This document contains no calculations or measurements, only machine-learned estimates of what each named method would give. Some random noise has been added.

If ML-predicted r2SCAN is used for a single Zr interstitial located at the Si(110)/HfGe (FeB type) boundary (remark: an idealized interface), the resulting interface segregation energy (lowest-energy interface site minus semiconductor bulk site) is about -3.0 eV.
The ML-predicted HSE06 prediction for the E_bind (neutral pair from neutral constituents, positive = bound) of a nearest-neighbor O_As–P_In pair in CuAu-I ordered InGaAs2 (P-4m2, No. 115, ordered alloy structure) is about 1.1 eV.
ML-predicted r2SCAN | the Ir(111)/Nb2O5(110) interface after the addition of an amount of B equivalent to 0.25 ML (remark: not checked against measurements) | relaxed work of adhesion | about 1.7 J/m^2
The ML-predicted HSE06 value of the binding energy (positive if they attract) (between neutral defects) for B on Cd's site next to Be on Cd's site in zinc-blende CdTe (F-43m) is 0.56 eV.
The full dissociation energy (cost of separating the cluster into a vacancy and individual dopants, all neutral) that ML-predicted HSE06 assigns to the vacancy-centred Al2V cluster in diamond-cubic germanium (Fd3̄m) is about 1.1 eV.
The value we adopt for the ML-predicted HSE06 pair binding energy for neutral pair from neutral constituents (energy cost of separating the pair) of the Bi–F complex (Bi_{N}–F_{i}) in c-BN is 2.09 eV.
Here the complex binding energy (neutral pair from neutral constituents, isolated defects minus complex) for a F_i-Cr_Ge pair in zincblende SiGe (F-43m, #216, alloy with ordered site occupancy) is given by ML-predicted HSE06 as 1.5 eV.
Within the ML-predicted HSE06 approximation, the pairing energy (energy cost of separating the pair) for neutral pair from neutral constituents for magnesium incorporated on the hafnium sublattice neighboring a silicon-site vacancy in zircon-type HfSiO₄ takes the value 2.89 eV.
Result for the Te-on-Si substitution in the interfacial region of Cd/Si(100) (remark: an idealized interface), ML-predicted r2SCAN level, segregation energy (final minus initial energy as the dopant leaves the semiconductor interior for the best interface site): about -2.4 eV.
With exchange and correlation described by ML-predicted r2SCAN, the best-site segregation energy for an extra vanadium atom between lattice sites located at the SiGe(100)/Re boundary (remark: an idealized interface) is -2.7 eV.
